Task: estimate the ML model of a dielectric-dependent hybrid + spin-orbit coupling result for the interface of β-(AlxGa1−x)2O3 (x = 0.375) with β-Al0.75In0.5Ga0.75O3 grown on β-AlGaO3(010) (remark: this method failed a lab check).
Answer: electron barrier from the first layer into the second -0.97 eV